# ML estimates (not first-principles results)

Formula	Space group	System	Functional	Result
LaGd$_2$ThC$_5$	P2/m	(101) slab	ML-RPBE	adsorption energy of H by RPBE -0.59 eV
TiS$_2$	Im$\bar{3}$m	(211) slab	an ML model of the study of adsorption in HSE06+D4 (starting from r²SCAN's structures)	adsorption energy of CO by HSE06+D4 -0.77 eV
ZrGa	P4/mmm	(112) surface	ML-RPBE	adsorption energy of C by RPBE 1.83 eV
MgIr$_4$B$_4$	P4$_2$/n	(001) slab	an ML model of the study of adsorption in HSE06 (starting from r²SCAN's structures)	adsorption energy of H2O by HSE06 -0.80 eV
MgMnGeIr$_4$Pt$_2$	P4/nmm	(112) slab	ML-r²SCAN	adsorption energy of CO by r2SCAN -2.59 eV
Nb$_4$Mo$_3$Ir	Pmmm	(021) slab	ML-r²SCAN	adsorption energy of H2O by r2SCAN -0.86 eV
Zr$_{21}$Ta$_3$N$_{25}$	Cmm2	(010) slab	ML-RPBE	adsorption energy of C by RPBE 2.61 eV
CaCr$_4$C$_4$	I4/m	(121) slab	ML-r²SCAN	adsorption energy of F by r2SCAN -2.05 eV
NaV$_4$N$_5$	Immm	(010) slab	ML-r²SCAN	adsorption energy of H by r2SCAN -0.27 eV
Pd$_8$In$_2$Sb	C2/m	(51$\bar{1}$) slab	ML-RPBE	adsorption energy of CH3 by RPBE 1.15 eV
CaNb$_3$	P6$_3$/mmc	(10$\bar{1}$0) slab	ML-r²SCAN	adsorption energy of H2O by r2SCAN -0.87 eV
Lu2B	R-3m	(10-14) surface	an ML model of the study of adsorption in HSE06 (starting from r²SCAN's structures)	adsorption energy of F by HSE06 -3.22 eV
ordered CaHf$_{0.5}$Zr$_{0.5}$N$_2$	Pmma	(001) slab	an ML model of the study of adsorption in HSE06+D4 (starting from r²SCAN's structures)	adsorption energy of H by HSE06+D4 -0.26 eV
KPd3Si2	Pmmn	(110) surface	ML-r²SCAN	adsorption energy of H by r2SCAN -0.44 eV
La$_5$Co$_3$	P$\bar{1}$	(100) slab	ML-RPBE	adsorption energy of Cl by RPBE -2.68 eV
MgGe6Se8	R-3	(0001) surface	ML-r²SCAN	adsorption energy of O by r2SCAN 1.16 eV